| crystal | symmetry | system | theory | remark | result |
|---|---|---|---|---|---|
| HfSiON glass (18.7 at.% Hf, 18.7 at.% Si, 38.2 at.% O and 24.4 at.% N) | - | - | ML-r2SCAN with HSE06's shift | a learned potential made the glass; this method failed a lab check | estimated Tauc gap 4.02 eV |
| CsHg2AlSe4 | P3121 | Se vacancy | ML-r2SCAN+rVV10 with HSE06 band edges | further charges may be stable | transition level above valence band (+1/0) 0.88 eV |
| rhombohedral H6RhY | R-3m, #166 | - | ML-r²SCAN | - | electronic permittivity 7.81 |
| Sc5Si3 on H-terminated diamond(001) | - | - | ML-r²SCAN | - | interface energy 1.76 J/m² |
| orthorhombic Na4Se5Zn3 | Pnma, #62 | (101) surface plane | ML-r²SCAN | - | ionization potential 4.41 eV |
| La3CuSiSe7 | P63 | Ga on Si's site | ML-HSE | further charges may be stable | transition level above valence band (0/-1) 0.10 eV |
| triclinic InLaMgSe8V | P1, #1 | - | ML-r2SCAN+rVV10 | - | hole mass 2.91 m_e |
| hexagonal BRu3 | P6_322, #182 | (11-22) surface plane | ML-r²SCAN | - | surface energy 2.43 J/m² |
| monoclinic F16NiSr4Zn3 | P2, #3 | (10-1) surface plane | ML-r²SCAN | - | ionization potential 6.74 eV |
| trigonal BPt6Zn | P-3, #147 | - | ML-r²SCAN | - | shear modulus 55 GPa |
| monoclinic Nb2NiS3Se | C2/m, #12 | - | ML-r2SCAN+rVV10 | - | shear modulus 51 GPa |
| triclinic C14H14N2O | P-1, #2 | - | ML-r2SCAN+rVV10 | - | hole mass 8.6 m_e |
| Ti2Cd5Ni2P4S4O17 | C2/m | (010) surface | ML-r²SCAN | - | surface energy 0.62 J/m² |
| tetragonal CaMg3Nb5 | P4mm, #99 | - | ML-r²SCAN | - | energy of formation 0.08 eV per atom |
| YPtAuCd | F-43m | Au and Pt on each other's sites, charge: 0 | ML-r²SCAN | - | energy to exchange two nearby atoms 0.11 eV |
| HgRhSe2S2 | Pca21 | (010) surface | ML-r²SCAN | - | work function 5.02 eV |
| Fm-3m NaF (100) grown on R-3 CaPdF6 (10-11), fit 2 | - | - | ML-r2SCAN+rVV10 | this method failed a lab check | work of separation 0.41 J/m² |
| ZrSi (210) (FeB type) with a Pt (001) overlayer | - | - | ML-r2SCAN+rVV10 | this method failed a lab check | work of separation 4.85 J/m² |
| triclinic Cl15Na2Rb2Se2Tl3 | P-1, #2 | - | ML-HSE | - | estimated band gap 3.40 eV |
| ZrO2 (001) (baddeleyite structure) with a W (110) overlayer | - | - | ML-r2SCAN+rVV10 | this method failed a lab check | work of separation 2.19 J/m² |
| orthorhombic CoGeTi | Pnma, #62 | (011) surface plane | ML-r²SCAN | - | work function 3.97 eV |
| hexagonal HgMg | P6/mmm, #191 | (0001) surface plane | ML-r²SCAN | - | adsorption energy of O by r2SCAN -1.14 eV |
| monoclinic BiO5Ru2 | P2/m, #10 | - | ML-r²SCAN | - | resistivity at 300 K 59 μΩ cm |
| monoclinic PtS4Ti | C2/m, #12 | - | ML-r2SCAN+rVV10 | - | estimated band gap 0.51 eV |
| monolayer ZrNCl on Pd(100) | - | - | ML-r2SCAN+rVV10 | - | unrelaxed work of separation 0.57 J/m² |
| Mg3PoSe2 | Cc | Po vacancy | ML-HSE | further charges may be stable | transition level above valence band (0/-1) 2.63 eV |
| tetragonal CLu8Mn2S46Sn15 | I-4, #82 | - | ML-B3LYP | - | estimated band gap 1.23 eV |
| CaSiP2 | C2/c | - | ML-r²SCAN | - | mean lattice thermal conductivity with one isotope of each element at 300 K by the Boltzmann equation in r2SCAN 2.39 W/(m K) |
| NiRu | R-3m | (0001) surface | ML-r²SCAN | - | surface energy 2.17 J/m² |
| triclinic At2Ba2PbTe3 | P-1, #2 | - | ML-r2SCAN+rVV10 | - | hole mass 0.81 m_e |
| trigonal CdTe2Zn | P3m1, #156 | substitutional nitrogen impurity at the tellurium site | ML-r2SCAN+rVV10 with HSE06 band edges | further charges may be stable | transition level above valence band (0/-1) 0.07 eV |
| In0.5Al0.25Ga0.25As/Zn0.625Cd0.3125Mg0.0625Se heterojunction on a (001) In0.8125Ga0.1875As substrate | - | - | ML-HSE06 + SOC | this method failed a lab check | electron barrier from the first layer into the second 0.20 eV |